# Machine-learning estimates

Within ML-r2SCAN+rVV10 and r2SCAN, Zn₂Ga₂Se₄S (P3̄m1) is found to have an integrated molar absorption coefficient of the strongest IR band of 841 km/mol.

Within ML-r2SCAN+rVV10 and r2SCAN, Sb₁₂H₂₂CaO₁₄ (C2) is found to have an integrated molar absorption coefficient of the strongest IR band of 5684 km/mol.

Within ML-DFT (r2SCAN), Mg₃Zn₅Te₂O₆ (P2₁/c) is found to have an integrated molar absorption coefficient of the strongest IR band of 1364 km/mol.

TiSn₇Te₁₂S₄ (I4̄) was studied in ML-r2SCAN+rVV10 and r2SCAN, where its integrated molar absorption coefficient of the strongest IR band equals 1546 km/mol.

MgGa₂C₂ (P3̄m1) was studied in ML-DFT (r2SCAN), where its integrated molar absorption coefficient of the strongest IR band equals 3506 km/mol.

Within ML-DFT (r2SCAN), Cd₄TeSe₂S (I4̄2m) is found to have an integrated molar absorption coefficient of the strongest IR band of 531 km/mol.

Within ML-DFT (r2SCAN), NaCaBO₃ (P2₁/c) is found to have an integrated molar absorption coefficient of the strongest IR band of 1005 km/mol.

Within ML-r2SCAN+U and HSE06, CaScVO₅ (C2/c) is found to have an integrated molar absorption coefficient of the strongest IR band of 1885 km/mol.